Surrogate-model predictions

Ti(0001) on Sb2O3(100) (valentinite structure) was studied in estimated r2SCAN+rVV10 (remark: this method failed a lab check: a work of adhesion's change between two substrates), where its work of separation (WoS) equals 3.8 J/m².
I41/amd Mo2N(100) on R-3m KErTe2(0001) was studied in estimated r2SCAN+rVV10 (remark: this method failed a lab check: work of separation), where its work of interfacial separation equals 0.4 J/m².